Estimates for ideal, clean interfaces

Y₄C₅(100)/Ru(101̄1) interface by ML-predicted r²SCAN+rVV10 -> work of separation 2.43 J/m2
Ni₅Ge₃(110)/TlI(001) interface by ML-predicted r²SCAN+rVV10 (remark: this method failed a lab check: work of separation) -> work of separation 0.89 J/m2
La₂BiO₂(103)/NiS(101̄1) interface by ML-predicted r²SCAN+rVV10 -> work of separation 1.2 J/m2
Fd-3m LuIr2(100) on R-3m KPrO2(10-14) by ML-predicted r²SCAN+rVV10 (remark: this method failed a lab check: work of separation) -> work of separation 1.35 J/m2
CdAs₂(110)/Si₂N₂O(100) interface by ML-predicted r²SCAN+rVV10 -> work of separation 1.6 J/m2
α-W(111)/Ru₇B₃(0001) interface by ML-predicted r²SCAN+rVV10 -> work of separation 5.43 J/m2
HfW₂(110)/CaF₂(110) interface by ML-predicted r²SCAN+rVV10 (remark: this method failed a lab check: work of separation) -> work of separation 1.16 J/m2
ScAs(100)/MoSe₂(0001) interface by ML-predicted r²SCAN+rVV10 (remark: this method failed a lab check: work of separation) -> work of separation 0.36 J/m2